rhodium germanide/O-terminated diamond(100) / ML-r2SCAN / specific interface energy γ_i: -0.95 J/m²
TaSi2 on Cd2SeTe(001) / ML-r2SCAN / specific interface energy γ_i: 1.56 J/m²
pentatantalum trisilicide/gallium arsenide (100) / ML-r2SCAN / specific interface energy γ_i: 1.38 J/m²
YPt2/cadmium sulfide (10-10) / ML-r2SCAN / specific interface energy γ_i: -0.20 J/m²
NbSn2 on In2AsP(110) / ML-r2SCAN / specific interface energy γ_i: 0.81 J/m²
Pd3P on 3C-SiC(110) / ML-r2SCAN / specific interface energy γ_i: 1.62 J/m²
ditungsten boride/AlGaN2(10-10) / ML-r2SCAN / specific interface energy γ_i: 2.64 J/m²
zirconium nitride/gallium arsenide (100) / ML-r2SCAN / specific interface energy γ_i: 1.38 J/m²
zirconium trialuminide/germanium(110) / ML-r2SCAN / specific interface energy γ_i: 0.98 J/m²
CaGe/gallium arsenide (100) / ML-r2SCAN / specific interface energy γ_i: -0.34 J/m²
Nb3Te/cadmium sulfide (10-10) / ML-r2SCAN / specific interface energy γ_i: 0.15 J/m²
Zr2Ag/silicon(100), with Er segregated at the interface / ML-r2SCAN / specific interface energy γ_i: -0.96 J/m²